ML estimates for materials that may not exist.

- tetragonal boron(III) bromide in No. 123: ML-r2SCAN+rVV10 shifted to the HSE06 gap n(0) 1.79